Surrogate-model predictions

Fm-3m Ni(111) on Fm-3m HoAs(100) / estimated r2SCAN+rVV10 / work of separation 2.4 J/m²
cubic SrTl(100) on an orthorhombic Ni2Ge(100) substrate / estimated r2SCAN+rVV10 / work of separation 2 J/m²
hexagonal WC(10-10) on a hcp Os(10-11) substrate / estimated r2SCAN+rVV10 / work of separation 5.6 J/m²
tetragonal NbPd3(101) on an olivine-type BeAl2O4(100) substrate / estimated r2SCAN+rVV10 (remark: this method failed a lab check: work of separation) / work of separation 2.9 J/m²
cubic TaIr3(100) on an orthorhombic PdSi(011) substrate / estimated r2SCAN+rVV10 / work of separation 4.1 J/m²
cubic LaS(100) on an orthorhombic Sr2Ge(001) substrate / estimated r2SCAN+rVV10 (remark: this method failed a lab check: work of separation) / work of separation 0.8 J/m²
cubic HfW2(100) on a hexagonal NbN(10-10) substrate / estimated r2SCAN+rVV10 / work of separation 3.5 J/m²
tetragonal Ta5Ge3(110) on a cubic TaIr3(100) substrate / estimated r2SCAN+rVV10 / work of separation 5.7 J/m²
Fm-3m RbBr(100) on I-42m Cu2WS4(001) / estimated r2SCAN+rVV10 / work of separation 0.2 J/m²
fcc Al(111) on a hexagonal WN(10-10) substrate / estimated r2SCAN+rVV10 / work of separation 1.6 J/m²
orthorhombic CuSbS2(001) on an orthorhombic MoO3(100) substrate / estimated r2SCAN+rVV10 / work of separation 0.4 J/m²
cubic ZrC(100) on a tetragonal YSi2(103) substrate / estimated r2SCAN+rVV10 / work of separation 2 J/m²
cubic CoSi2(111) on a tetragonal FePt(001) substrate / estimated r2SCAN+rVV10 / work of separation 4 J/m²
Re(0001) on MoB2(10−14) (rhombohedral MoB2 structure) / estimated r2SCAN+rVV10 (remark: this method has passed no lab check, and failed one on pairs that react) / work of separation 4.4 J/m²
cubic V3Ge(100) on an orthorhombic V3B4(001) substrate / estimated r2SCAN+rVV10 / work of separation 5 J/m²
tetragonal zirconia-type HfO2(001) with a Tl(0001) overlayer / estimated r2SCAN+rVV10 (remark: this method failed a lab check: a work of adhesion's change between two substrates) / work of separation 0.5 J/m²
CsCl-type PrHg(110) on a hexagonal HfB2(10-11) substrate / estimated r2SCAN+rVV10 / work of separation 2.3 J/m²
monoclinic HfS3(001) on a tetragonal Sr3Ti2O7(001) substrate / estimated r2SCAN+rVV10 / work of separation 0.4 J/m²
tetragonal CuAu(101) on an orthorhombic Sr3P4(100) substrate / estimated r2SCAN+rVV10 (remark: this method failed a lab check: work of separation) / work of separation 1.6 J/m²
I-4 ZnAl2Te4(100) on Pnma CaMnO3(010) / estimated r2SCAN+rVV10 / work of separation 0.6 J/m²
tetragonal V8N(100) on a cubic GaSb(100) substrate / estimated r2SCAN+rVV10 (remark: this method failed a lab check: work of separation) / work of separation 3.1 J/m²
trigonal Pr2O3(01-11) on a cubic CeO2(111) substrate / estimated r2SCAN+rVV10 / work of separation 1.7 J/m²
cubic V3Si(100) on a CaFe2O4-type SrY2O4(001) substrate / estimated r2SCAN+rVV10 (remark: this method failed a lab check: work of separation) / work of separation 1.8 J/m²
fcc Co(110) on an A15 Cr3Si(110) substrate / estimated r2SCAN+rVV10 / work of separation 6 J/m²
PtSi(111) with a Rh(111) overlayer / estimated r2SCAN+rVV10 (remark: this method has passed no lab check, and failed one on pairs that react) / work of separation 3.8 J/m²
Cmcm VB(010) on P-3m1 Ti2O(10-10) / estimated r2SCAN+rVV10 / work of separation 5.3 J/m²
rhombohedral Bi3Se4(0001) on a cubic NiMnSb(111) substrate / estimated r2SCAN+rVV10 / work of separation 2 J/m²
hexagonal La10Si8O3(10-10) on a tetragonal TiAlN2(110) [rock salt (100)] substrate / estimated r2SCAN+rVV10 / work of separation 1.2 J/m²
CeO2(110) with a Pt(001) overlayer / estimated r2SCAN+rVV10 (remark: this method failed a lab check: a work of adhesion's change between two substrates) / work of separation 1.7 J/m²
NiSi(111) with a CuAu(101) overlayer / estimated r2SCAN+rVV10 (remark: this method has passed no lab check, and failed one on pairs that react) / work of separation 2.7 J/m²
monoclinic NbTe2(20-1) on a cubic LaRu2(100) substrate / estimated r2SCAN+rVV10 / work of separation 1.7 J/m²
rhombohedral NaHF2(01-12) on a rhombohedral MgAl2Se4(0001) substrate / estimated r2SCAN+rVV10 / work of separation 0.2 J/m²